Surrogate-model predictions

La<sub>4</sub>Ti<sub>3</sub>O<sub>12</sub>(0001) on top of BaCu<sub>2</sub>Se<sub>2</sub>(001) was studied in estimated r2SCAN+rVV10, where its interface separation energy equals 0.9 J/m2.